1. hexagonal Ge1 Ni3 Sn1 (P-6m2, No. 187): ML-r2SCAN meta-GGA E_form -0.22 eV/atom
2. MgZnSe2 (R3m), Zn and Mg on each other's sites, charge: 0: ML-r²SCAN+rVV10 formation energy of a close antisite pair -0.10 eV
3. Cs3Cd2PbAs3 (Amm2): ML-r²SCAN+rVV10 bulk modulus K 23.2 GPa
4. orthorhombic Bi1 Cu1 Sb1(001) (Pnma, No. 62): ML-r²SCAN+D4 surface formation energy 0.38 J/m2
5. SrCaSnN (Cmcm), (130) surface: ML-RPBE RPBE-calculated adsorption energy E_ads for OH -1.33 eV
6. film of Y₅Ge₃ on Si(111): ML-r²SCAN with HSE06 band edges (remark: this method failed a lab check) Schottky barrier height for electrons 0.25 eV
7. triclinic Br8 Ge20 H20 N2 Zn1 (P-1, No. 2): ML-HSE06 hybrid DFT estimated VBM–CBM gap 2.22 eV
8. monoclinic As2 Cl1 Rh1 S4 (C2/m, No. 12): ML-HSE06 hybrid DFT electronic contribution to the dielectric constant 9.1
9. ZnSe0.4375Te0.5625/In0.0625Al0.9375As0.0625Sb0.9375 on CdSe(001): ML-HSE06 + SOC (remark: this method failed a lab check) barrier height for electrons going from ZnSe₀.₄₃₇₅Te₀.₅₆₂₅ to In₀.₀₆₂₅Al₀.₉₃₇₅As₀.₀₆₂₅Sb₀.₉₃₇₅ 0.38 eV
10. I41/a SrWO4(001) on Pm-3m KMnF3(110), fit 2: ML-r²SCAN+rVV10 with HSE06 band edges barrier height for holes going from SrWO₄ to KMnF₃ -1.58 eV
11. MgIn₂Se₄ (2L): ML-r²SCAN+rVV10 (remark: this method failed a lab check) work of adhesion 0.256 J/m2
12. Sr4FeGeO (Pm): ML-r2SCAN meta-GGA estimated VBM–CBM gap 0.00 eV
13. hexagonal N1 Nb1 (P-6m2, No. 187), migration of the nitrogen vacancy, path: the easiest: ML-r²SCAN on a learned potential's paths activation energy for migration 3.89 eV
14. orthorhombic K1 Nb1 O6 Rh1 Sr1 (Fddd, No. 70): ML-r2SCAN meta-GGA estimated VBM–CBM gap 0.00 eV
15. Ni3Ga2O6 (I4/mmm): ML-r²SCAN+rVV10, averaged at 300 K direction-averaged hole mass 1.97 m0
16. trigonal Ni1 O6 Pt1 V1(0001) (P-31c, No. 163): ML-r2SCAN meta-GGA surface formation energy 0.71 J/m2